Rough figures, taken from calculations and perturbed at random

HfO2 in Pca21, single Ta atom replacing Hf and the C-on-O substitution side by side | approximate HSE06 (remark: the host may rearrange around C_O–Ta_Hf(+5); the host may rearrange around C_O(+4)) | association energy for C_O(+4) + Ta_Hf(+1) → C_O–Ta_Hf(+5) 0.11 eV
diamond cubic Si, Pt on the Si site next to interstitial Na | approximate HSE06 | complex binding energy, Pt_Si(+1) + Na_i(+1) → Pt_Si–Na_i(+2) 0.28 eV
CuAu-type InGaAs2, Si at a site normally held by Ga directly beside the S_As substitutional defect, an ordered alloy | approximate HSE06 | charge-neutral pair binding energy -0.59 eV
α-quartz SiO2 in P3221, complex of hafnium substituting for silicon and an extra, interstitial hydrogen atom | approximate HSE06 | binding energy for all-neutral constituents 0 eV
Hf0.5Zr0.5O2 in hafnia's polar orthorhombic form, with Hf and Zr in alternate (001) planes, Si in place of one Hf atom next to an O atom at an interstitial site | approximate HSE06 (remark: the host may rearrange around O_i(+2)) | binding energy associated with Si_Hf(0) + O_i(+2) → Si_Hf–O_i(+2) 1.47 eV
wurtzite GaN, single Ca atom replacing Ga in the first coordination shell of Sc at a site normally held by Ga | approximate HSE06 | binding energy (positive if they attract) (Fermi level at the conduction band's bottom) 0.17 eV
wurtzite AlN, Ti occupying one Al site as a nearest neighbour of Zr occupying one Al site | approximate HSE06 | binding energy when E_F lies at mid-gap -0.41 eV
HfSiO4 in I41/amd, B at a site normally held by Si paired with an empty O lattice site at nearest-neighbour distance | approximate HSE06 | binding energy of the neutral pair 4.18 eV
β-Si3N4, Mg occupying one Si site paired with substitutional Mg on the Si site at nearest-neighbour distance | approximate HSE06 (remark: the host may rearrange around Mg_Si–Mg_Si(0)) | fixed-charge binding energy for Mg_Si(0) + Mg_Si(0) → Mg_Si–Mg_Si(0) 1.76 eV
ZB GaAs, C_As-Si_Ga complex | approximate HSE06 | binding energy evaluated at the valence band's top 0.4 eV
cubic BAs in F-43m, Si on As's site next to Si on B's site | approximate HSE06 | binding energy for all-neutral constituents 2.27 eV
cubic BN, complex of O replacing a N atom and Si on the B site | approximate HSE06 | pair binding energy for a Fermi level at mid-gap -1.27 eV
ZrSiO4 in I41/amd, nearest-neighbour pair of the F-on-O substitution and the Al-on-Si substitution | approximate HSE06 | pair binding energy at total charge -1 0.95 eV
rutile SnO2, single Ta atom replacing Sn as a nearest neighbour of the Ga-on-Sn substitution | approximate HSE06 | Fermi-level-dependent binding energy at the valence band's top -0.64 eV
cubic Y2O3, F in place of one O atom next to a vacancy on the O site | approximate HSE06 (remark: F_O–v_O(-1) has rearranged away from the named sites) | reaction energy gain for F_O(-1) + v_O(0) → F_O–v_O(-1) 0.11 eV
rutile GeO2, complex of Al on the Ge site and a H interstitial | approximate HSE06 | binding energy (Fermi level at mid-gap) 0.53 eV
4H-SiC, Cl_C-V_C complex | approximate HSE06 (remark: Cl_C–v_C(+1) has rearranged away from the named sites) | equilibrium binding energy at mid-gap 1.72 eV
MgO in Fm-3m, vacancy on the O sublattice and Ga on the Mg sublattice side by side | approximate HSE06 | binding energy (positive if they attract) (Fermi level at mid-gap) 0.52 eV
β-Ga2O3, S_O substitution beside Fe replacing a Ga atom | approximate HSE06 | binding energy of the neutral pair -0.18 eV
C in Fd-3m, Si occupying one C site adjacent to Mg on the C sublattice | approximate HSE06 | stabilization energy of the pair in Mg_C(0) + Si_C(0) → Mg_C–Si_C(0) 2.2 eV
baddeleyite (ZrO2), C in place of one O atom paired with Si replacing a Zr atom | approximate HSE06 | neutral complex dissociation energy 2.27 eV
hexagonal La2O3, Zr substituting for La beside substitutional Sr on the La sublattice | approximate HSE06 (remark: the host may rearrange around Sr_La–Zr_La(-1); a level of Zr_La(0) may be missing) | binding energy for Sr_La(-1) + Zr_La(0) → Sr_La–Zr_La(-1) 0.1 eV
diamond-cubic Ge in Fd-3m, complex of substitutional carbon on the germanium sublattice and a C_Ge substitution | approximate HSE06 | binding energy for all-neutral constituents -0.87 eV
theta-Al2O3, V_Al-H_i complex | approximate HSE06 | binding energy for v_Al(0) + H_i(+1) → v_Al–H_i(+1) 1.27 eV
zinc-blende AlAs, single H interstitial directly beside Be occupying one Al site | approximate HSE06 (remark: Be_Al–H_i(-2) is lower with its parts further apart) | pair binding energy at total charge -2 -0.22 eV
wurtzite ZnO, Ga_Zn-N_O complex | approximate HSE06 | binding energy (positive if they attract) (Ga_Zn(+1) + N_O(0) → Ga_Zn–N_O(+1)) -0.21 eV
bixbyite In2O3, N_O-Ti_In complex | approximate HSE06 (remark: N_O–Ti_In(+5) may not be converged) | binding energy of the +5 complex -1.21 eV
2H-MoS2 in P63/mmc, W_Mo-H_i pair | approximate HSE06 | binding energy (positive if they attract) (W_Mo(0) + H_i(-1) → W_Mo–H_i(-1)) -0.11 eV
cuprite Cu2O, one Mg atom in place of a host Cu atom directly beside substitutional Mg on the Cu site | approximate HSE06 | binding energy (positive if they attract) (Fermi level at the valence band's top) 0.18 eV